# Values estimated by a neural network for real and hypothetical materials (not simulated directly)

## TiAl(101) on Si3N4(10−10) (β-silicon nitride structure)
ML-r2SCAN+rVV10 results
remark: this method failed a lab check
work of separation: 3.1 J m-2

## I4/mmm Pa(101) on Fm-3m Li2O(111)
ML-r2SCAN+rVV10 results
remark: this method failed a lab check
work of separation: 0.6 J m-2

## NbS2 (space group C2/m), neutral Nb vacancy, Nb-rich
ML-r2SCAN+rVV10 results
formation energy: 5.1 eV

## YNb2Mo3 (space group Imm2, no. 44)
ML-PBEsol with spin–orbit coupling results
intrinsic resistivity at 300 K: 35 μΩ-cm

## SnCuYTe3(1 7 0) (space group Cmcm, no. 63)
ML-r2SCAN+rVV10 results
ionization energy: 4.7 eV

## RbSbSiS4 (space group P21/m)
ML-r2SCAN+rVV10 results
predicted band gap: 2.4 eV

## Fe8Ti3O18 (space group Cm, no. 8)
ML-r2SCAN+U and HSE06 results
ε(0): 25

## Sm2SnSb (space group R-3m), (10-14) surface
ML-r²SCAN results
work function Φ: 4.1 eV